Surrogate-model predictions

1. bixbyite In2O3 (Ia-3), vacancy-mediated C diffusion on the In sublattice, charge state -2: estimated r2SCAN meta-GGA migration barrier 2.67 eV
2. WC-type TaN (P-6m2), vacancy-mediated Co diffusion on the N sublattice: ML-predicted r2SCAN meta-GGA migration barrier 4.76 eV
3. zinc-blende BAs (F-43m), vacancy-mediated Nb diffusion on the B sublattice, charge state -1: estimated r2SCAN meta-GGA migration barrier 3.73 eV
4. ZnTe (F-43m), Hf migration by the interstitial mechanism, zinc-blende, charge +3: ML-predicted r2SCAN meta-GGA migration barrier 1.63 eV
5. zinc-blende AlAs (F-43m), Mo hopping between interstitial positions, charge state 0: ML-r2SCAN meta-GGA migration barrier 1.59 eV
6. wurtzite ZnO (P6_3mc), As hopping between interstitial positions, charge state +5: ML-r2SCAN meta-GGA migration barrier 2 eV
7. 3C-SiC (F-43m), Ru hopping between interstitial positions, charge state +4: estimated HSE06 hybrid DFT migration barrier 3.62 eV
8. bixbyite Sc2O3 (Ia-3), Sb hopping between interstitial positions, charge state +1: ML-estimated r2SCAN meta-GGA migration barrier 1.31 eV
9. β-Ga2O3 (C2/m), C hopping between interstitial positions, charge state +2: estimated HSE06 hybrid DFT migration barrier 1.39 eV
10. rutile TiO2 (P4_2/mnm), Re hopping between interstitial positions, charge state +3: ML-estimated HSE06 hybrid DFT migration barrier 1.8 eV
11. zinc-blende InP (F-43m), vanadium hopping between interstitial positions, charge state +2: ML-predicted r2SCAN meta-GGA migration barrier 1.4 eV
12. zinc-blende BN (F-43m), Br hopping between interstitial positions, charge state +1: ML-HSE06 hybrid DFT migration barrier 2.55 eV